Surrogate-model predictions

4H-SiC, B on Si's site next to Fe on C's site
functional: surrogate HSE06
remark: shallow levels aren't counted
location of ε(+1/0) above the valence band edge: 1.46 eV

HfO2 (space group Pca21), Li_Hf substitutional defect and the Nb_Hf substitutional defect side by side
functional: surrogate HSE06
remark: shallow levels aren't counted
(-3/-4) level measured from the valence band maximum: 5.08 eV

β-Ga2O3, complex of Se on the O site and a vacant O site
functional: ML-predicted HSE06
remark: shallow levels aren't counted
thermodynamic +4/+2 level above the valence band: 0.86 eV

rhombohedral LaAlO3, N replacing an O atom paired with S on the O site
functional: estimated HSE06
remark: shallow levels aren't counted
+3/+2 thermodynamic level (from VBM): 1.64 eV

zinc blende SiGe, complex formed by vanadium substituting for Ge and a Ge monovacancy, chemically ordered alloy
functional: ML-estimated HSE06
remark: shallow levels aren't counted
transition level above valence band (-1/-2): 0.79 eV

wurtzite GaN, nearest-neighbor pair of a H atom at an interstitial site and Sb on the Ga site
functional: surrogate HSE06
remark: shallow levels aren't counted
+3/+1 thermodynamic level (from VBM): 1.58 eV

hexagonal La2O3 (space group P-3m1), complex of B on the La sublattice and Ni at a site normally held by La at nearest-neighbour separation
functional: surrogate HSE06
remark: shallow levels aren't counted
0/-1 level, VBM-referenced: 1.29 eV

rock-salt MgO, nearest-neighbor pair of substitutional sodium on the magnesium sublattice and hafnium on the magnesium site
functional: estimated HSE06
remark: shallow levels aren't counted
(+1/0) level measured from the valence band maximum: 5.67 eV

wurtzite AlN, O atom occupying a N site paired with a Na_i interstitial
functional: surrogate HSE06
remark: shallow levels aren't counted
E(+2/0) − E_VBM: 4.11 eV

diamond cubic Si (space group Fd-3m), interstitial Cr next to interstitial Si
functional: ML-estimated HSE06
remark: shallow levels aren't counted
+1/0 thermodynamic level (from VBM): 0.42 eV

β-Si3N4 (space group P63/m), substitutional Mg on the Si sublattice beside a K_Si substitution
functional: surrogate HSE06
remark: shallow levels aren't counted
transition level above valence band (0/-1): 1.22 eV

zircon, ZrSiO4, V_O vacancy beside substitutional Be on the Zr sublattice
functional: ML-predicted HSE06
remark: shallow levels aren't counted
transition level above valence band (0/-2): 4.52 eV

monoclinic ZrO2 (space group P21/c), Nb_Zr-P_Zr pair
functional: ML-estimated HSE06
remark: shallow levels aren't counted
ε(+2/+1) above the valence band maximum: 3.88 eV

α-quartz SiO2, Se on O's site next to interstitial O
functional: estimated HSE06
remark: shallow levels aren't counted
position of the +2/+1 level above the VBM: 0.84 eV

cubic diamond (C), N on C's site next to Si on C's site
functional: ML-estimated HSE06
remark: shallow levels aren't counted
transition level for 0/-1 relative to the VBM: 4.3 eV

bixbyite In2O3, hafnium in place of one indium atom next to a strontium atom occupying an indium site
functional: ML-estimated HSE06
remark: shallow levels aren't counted
transition level for +1/0 relative to the VBM: 0.34 eV

orthorhombic Si2N2O, V_Si-Cu_i pair
functional: ML-HSE06
remark: shallow levels aren't counted
thermodynamic 0/-1 level above the valence band: 2.01 eV

cubic CaF2, Ga on Ca's site next to Ga on Ca's site
functional: surrogate HSE06
remark: shallow levels aren't counted
thermodynamic +2/0 level above the valence band: 6.52 eV

α-Al2O3, In on Al's site next to S on O's site
functional: surrogate HSE06
remark: shallow levels aren't counted
position of the 0/-2 level above the VBM: 7.47 eV

Hf0.5Zr0.5O2 in hafnia's polar orthorhombic form, with Hf and Zr in alternate (001) planes, Zr monovacancy next to one W atom in place of a host Hf atom
functional: estimated HSE06
remark: shallow levels aren't counted
-2/-3 level relative to the VBM: 3.91 eV

bixbyite Sc2O3, missing O atom beside Zn on the Sc site
functional: ML-predicted HSE06
remark: shallow levels aren't counted
location of ε(+1/0) above the valence band edge: 3.97 eV

bulk hexagonal BN, N vacancy immediately neighbouring the Hf-on-B substitution
functional: ML-estimated HSE06
remark: shallow levels aren't counted
+2/+1 thermodynamic level (from VBM): 1.18 eV

wurtzite ZnO, 1NN complex of one Sr atom in place of a host Zn atom with the Ag-on-Zn substitution
functional: ML-estimated HSE06
remark: shallow levels aren't counted
energy of the 0/-1 transition above the valence band top: 1.2 eV

zinc-blende ZnS, 1NN complex of interstitial Mn with Na occupying one Zn site
functional: surrogate HSE06
remark: shallow levels aren't counted
location of ε(+1/0) above the valence band edge: 1.52 eV